Within ML-hybrid DFT (HSE06), amorphous As7S93 (remark: a learned potential made the glass) is found to have an estimated electronic band gap ignoring tail states of 3.2 eV.